Estimates, from a fitted model

# ML-estimated bulk modulus K [GPa]; ML-estimated shear modulus μ [GPa]; ML-estimated melting point [kelvin]; ML-estimated enthalpy of formation [eV/atom]
CuZnSb: 74, 31, 940, -0.12
PdSrF₄: 66, 25, 1200, -2.86
Sr2MgCu2(BiS4)2 (I4/mmm): 52, 28, 1200, -1.08
Pd₂Cr₃N (P4₁32): 215, 90, 1600, -0.33
C₂SnCl₆O: 8.0, 4.0, 310, -0.68
RbHg3BS2O7: 37.4, 16, 950, -1.39
Pt₂CeGe₂ (I4/mmm): 133, 38, 1700, -0.93
Ca₂Te₃: 34.5, 17, 1300, -1.39
Hf₁.₀₄Mn₁.₀₆Ge₀.₂₂₅P₀.₆₇₅ (Pnma): 152, 100, 2000, -0.84
ZnCaSi₂S₆: 45.7, 24, 1200, -1.20
MgB₃: 143, 110, 2000, -0.19
GdB₀.₄₁₈P₀.₀₂₂Pd₃: 146, 48, 1600, -0.81
PbSn0.5Bi1.5Te4: 37.0, 19, 860, -0.28
W₃Ni₂Li₂O₁₂ (P2₁/c): 120, 62, 1500, -2.09
Nb₀.₄₂Mo₀.₅₈: 225, 90, 2500, -0.12
Lu3SbC: 98, 68, 2300, -0.87